amorphous Si15S74Te11; ML-r²SCAN+rVV10 (remark: a learned potential made the glass); average bond length d$_{avg}$: 2.189 Å
amorphous Al37Si27Co22B14 oxide; ML-r²SCAN+rVV10 (remark: a learned potential made the glass); average bond length d$_{avg}$: 1.731 Å
a-W$_{44}$B$_{36}$Ta$_{20}$; ML-r2SCAN (remark: a learned potential made the glass); average bond length d$_{avg}$: 2.636 Å
amorphous Sb66As7S27; ML-r²SCAN+rVV10 (remark: a learned potential made the glass); average bond length d$_{avg}$: 2.724 Å
melt-quenched amorphous Ga$_{15}$In$_6$Se$_{79}$; ML-r²SCAN+rVV10 (remark: a learned potential made the glass); average bond length d$_{avg}$: 2.456 Å
melt-quenched amorphous 44.9Al$_2$O$_3$-39.1SiO$_2$-15.9GeO$_2$ (mol%); ML-r²SCAN+rVV10 (remark: a learned potential made the glass); average bond length d$_{avg}$: 1.761 Å
melt-quenched amorphous 58.1TiO$_2$-30.2HfO$_2$-11.7Ta$_2$O$_5$ (mol%); ML-r²SCAN+rVV10 (remark: a learned potential made the glass); average bond length d$_{avg}$: 1.994 Å
melt-quenched amorphous 59TiO$_2$-41ZrO$_2$ (mol%); ML-r²SCAN+rVV10 (remark: a learned potential made the glass); average bond length d$_{avg}$: 2.031 Å
melt-quenched amorphous Ge$_{22}$Sb$_{20}$Se$_{58}$; ML-r²SCAN+rVV10 (remark: a learned potential made the glass); average bond length d$_{avg}$: 2.520 Å
amorphous S21Sn20Te59; ML-r²SCAN+rVV10 (remark: a learned potential made the glass); average bond length d$_{avg}$: 2.763 Å
amorphous Zn62Ni38 oxynitride with 66% N; ML-r²SCAN+rVV10 (remark: a learned potential made the glass); average bond length d$_{avg}$: 2.184 Å
amorphous As22Se48S30; ML-r²SCAN+rVV10 (remark: a learned potential made the glass); average bond length d$_{avg}$: 2.323 Å
amorphous Co90Nb10; ML-r2SCAN (remark: a learned potential made the glass); average bond length d$_{avg}$: 2.552 Å
melt-quenched amorphous As$_{26}$Ga$_9$Se$_{34}$S$_{31}$; ML-r²SCAN+rVV10 (remark: a learned potential made the glass); average bond length d$_{avg}$: 2.349 Å
melt-quenched amorphous Hf$_{0.62}$B$_{0.38}$O$_{0.777}$N$_{0.689}$; ML-r²SCAN+rVV10 (remark: a learned potential made the glass); average bond length d$_{avg}$: 1.982 Å
amorphous Si39Nb38Ta23 oxide; ML-r²SCAN+rVV10 (remark: a learned potential made the glass); average bond length d$_{avg}$: 1.832 Å
melt-quenched amorphous 35.8In$_2$O$_3$-50.7ZnO-13.4P$_2$O$_5$ (mol%); ML-r²SCAN+rVV10 (remark: a learned potential made the glass); average bond length d$_{avg}$: 2.022 Å
melt-quenched amorphous Si$_{0.84}$Ca$_{0.16}$O$_{1.099}$N$_{0.494}$; ML-r²SCAN+rVV10 (remark: a learned potential made the glass); average bond length d$_{avg}$: 1.843 Å
melt-quenched amorphous Cu$_{53}$H$_{47}$ (ρ = 1.997 g/cm³); ML-r²SCAN+rVV10 (remark: a learned potential made the glass); average bond length d$_{avg}$: 2.114 Å
melt-quenched amorphous As$_{25}$Te$_{14}$Ta$_5$Se$_{56}$; ML-r²SCAN+rVV10 (remark: a learned potential made the glass); average bond length d$_{avg}$: 2.482 Å
amorphous In64Ag22Mg14 oxide; ML-r²SCAN+rVV10 (remark: a learned potential made the glass); average bond length d$_{avg}$: 2.200 Å
melt-quenched amorphous 51.9Al$_2$O$_3$-22.2In$_2$O$_3$-11.1Ga$_2$O$_3$-14.8HfO$_2$ (mol%); ML-r²SCAN+rVV10 (remark: a learned potential made the glass); average bond length d$_{avg}$: 1.940 Å
melt-quenched amorphous Al$_{30}$C$_{52}$N$_{10}$H$_8$ (ρ = 2.497 g/cm³); ML-r²SCAN+rVV10 (remark: a learned potential made the glass); average bond length d$_{avg}$: 1.718 Å
melt-quenched amorphous Mg$_{0.82}$Te$_{0.18}$O$_{0.081}$N$_{0.732}$; ML-r²SCAN+rVV10 (remark: a learned potential made the glass); average bond length d$_{avg}$: 2.218 Å
melt-quenched amorphous Si$_{66}$C$_{12}$N$_{12}$H$_{10}$ (ρ = 2.535 g/cm³); ML-r²SCAN+rVV10 (remark: a learned potential made the glass); average bond length d$_{avg}$: 2.105 Å
melt-quenched amorphous 70ZrO$_2$-11.1Bi$_2$O$_3$-18.9GeO$_2$ (mol%); ML-r²SCAN+rVV10 (remark: a learned potential made the glass); average bond length d$_{avg}$: 2.125 Å
melt-quenched amorphous 60.5SiO$_2$-31.4ZnO-8.1Ga$_2$O$_3$ (mol%); ML-r²SCAN+rVV10 (remark: a learned potential made the glass); average bond length d$_{avg}$: 1.763 Å
melt-quenched amorphous Sb$_{21}$Sn$_4$Te$_{75}$; ML-r²SCAN+rVV10 (remark: a learned potential made the glass); average bond length d$_{avg}$: 2.910 Å
melt-quenched amorphous 58TeO$_2$-42SiO$_2$ (mol%); ML-r²SCAN+rVV10 (remark: a learned potential made the glass); average bond length d$_{avg}$: 1.821 Å
melt-quenched amorphous 50La$_2$O$_3$-45B$_2$O$_3$-5P$_2$O$_5$ (mol%); ML-r²SCAN+rVV10 (remark: a learned potential made the glass); average bond length d$_{avg}$: 2.197 Å
amorphous Co64Fe21Hf15; ML-r2SCAN (remark: a learned potential made the glass); average bond length d$_{avg}$: 2.621 Å
melt-quenched amorphous 93ZnO·7SnO$_2$; ML-r²SCAN+rVV10 (remark: a learned potential made the glass); average bond length d$_{avg}$: 1.993 Å